These calculated values have been blurred a little, so none is exact

zinc-blende GaAs (F-43m), Si on As's site next to Si on As's site by approximate hybrid DFT (HSE06) → E_bind (neutral pair from neutral constituents, > 0 is attractive) 0.11 eV
alpha-Al2O3 (R-3c, no. 167), La(Al)-Ga(Al) associate by approximate hybrid DFT (HSE06) → E_bind (E_F = E_v + E_g/2, > 0 is attractive) 0.07 eV
HfSiO4 (I41/amd, no. 141), Si(Hf)-N(O) associate by approximate hybrid DFT (HSE06) → E_bind (N(O)^{0} + Si(Hf)^{0} ⇌ (N(O)–Si(Hf))^{0}, > 0 is attractive) 0.93 eV
zinc-blende SiC, V(Si)-Al(Si) associate by approximate hybrid DFT (HSE06) (remark: Al_Si–v_Si can rearrange into a lower defect; v_Si can rearrange into a lower defect) → E_bind (Al(Si)^{1-} + V(Si)^{1-} ⇌ (Al(Si)–V(Si))^{2-}, > 0 is attractive) -0.83 eV